Estimates for ideal, clean interfaces

With ML-predicted r²SCAN+rVV10, we obtain for bcc W(110) on tetragonal Sr4P2O(110) (remark: this method failed a lab check: work of separation) a work of separation of 0.8 J/m².

Calculations on cubic YP(100) on hexagonal YCu5(10-10) with ML-predicted r²SCAN+rVV10 yield a work of separation of 1.6 J/m².

With ML-predicted r²SCAN+rVV10, we obtain for trigonal Ni2In3(10-10) on bcc Na(111) a work of separation of 1.4 J/m².

Calculations on Fm-3m La(100) on I4/mmm NbGa3(001) with ML-predicted r²SCAN+rVV10 yield a work of separation of 2.8 J/m².

Calculations on tetragonal WSi2(101) on rock-salt CdO(100) with ML-predicted r²SCAN+rVV10 (remark: this method failed a lab check: work of separation) yield a work of separation of 1.9 J/m².

Calculations on a Hf(0001)/Mo-terminated SrMoO3(001) (cubic perovskite type) stack with ML-predicted r²SCAN+rVV10 (remark: this method has passed no lab check, and failed one on pairs that react) yield a work of separation of 3.8 J/m².

Calculations on monoclinic Ni3Sn4(100) on hexagonal PdTe(10-11) with ML-predicted r²SCAN+rVV10 yield a work of separation of 1.8 J/m².

With ML-predicted r²SCAN+rVV10, we obtain for Pm-3m TmAu(111) on F-43m ZnS(111)A (remark: this method failed a lab check: work of separation) a work of separation of 1.9 J/m².

Calculations on tetragonal BiOF(001) on trigonal HfSe2(0001) with ML-predicted r²SCAN+rVV10 yield a work of separation of 0.3 J/m².

With ML-predicted r²SCAN+rVV10, we obtain for hexagonal TaB2(10-11) on orthorhombic Zn2SnO4(010) [spinel (110)] (remark: this method failed a lab check: work of separation) a work of separation of 2.7 J/m².

With ML-predicted r²SCAN+rVV10, we obtain for hcp Os(10-10) on trigonal CaZn2As2(10-11) (remark: this method failed a lab check: work of separation) a work of separation of 2.3 J/m².

With ML-predicted r²SCAN+rVV10, we obtain for cubic HfO2(110) on orthorhombic SrGd2O4(001) a work of separation of 1.8 J/m².

With ML-predicted r²SCAN+rVV10, we obtain for Cmcm TaB(010) on P42/mnm RuIn3(001) (remark: this method failed a lab check: work of separation) a work of separation of 3.6 J/m².

Calculations on rhombohedral Ti2O3(01-12) on hexagonal YCu5(10-10) with ML-predicted r²SCAN+rVV10 yield a work of separation of 2 J/m².

Calculations on monoclinic TiO(20-1) on marcasite-type NiSb2(010) with ML-predicted r²SCAN+rVV10 yield a work of separation of 1.6 J/m².

Calculations on rutile IrO2(100) on trigonal Si3N4(10-10) with ML-predicted r²SCAN+rVV10 (remark: this method failed a lab check: work of separation) yield a work of separation of 4.3 J/m².

Calculations on rhombohedral LiPb(11-20) on hexagonal Nb3S4(10-10) with ML-predicted r²SCAN+rVV10 yield a work of separation of 1.3 J/m².

Calculations on Fddd TiSi2(111) on I4/mmm In(101) with ML-predicted r²SCAN+rVV10 yield a work of separation of 1.2 J/m².

Calculations on Amm2 BaTiO3(010) on F-43m YPtSb(110) with ML-predicted r²SCAN+rVV10 yield a work of separation of 1.4 J/m².

With ML-predicted r²SCAN+rVV10, we obtain for NiAs-type RhTe(10-11) on orthorhombic NiGe(101) a work of separation of 2.4 J/m².

Calculations on tetragonal BaTe2(112) on orthorhombic Cs2P3(001) with ML-predicted r²SCAN+rVV10 yield a work of separation of 0.3 J/m².

Calculations on hexagonal Zr3Al3C5(0001) on β-Mo2N(100) with ML-predicted r²SCAN+rVV10 yield a work of separation of 3 J/m².

Calculations on tetragonal W5Si3(110) on α-AlAsO4(01-12) with ML-predicted r²SCAN+rVV10 (remark: this method failed a lab check: work of separation) yield a work of separation of 2.4 J/m².

Calculations on Fm-3m Cu(110) on P4/nmm TaMoN(001) with ML-predicted r²SCAN+rVV10 yield a work of separation of 2 J/m².